According to ML-r2SCAN, monoclinic Mn6Nb3InCo9S19 (space group C2/m, monoclinic) has a predicted band gap of 0.00 eV. At the ML-r2SCAN level, monoclinic PdCSbO6 (space group C2/c, monoclinic) shows a predicted band gap of 0.30 eV.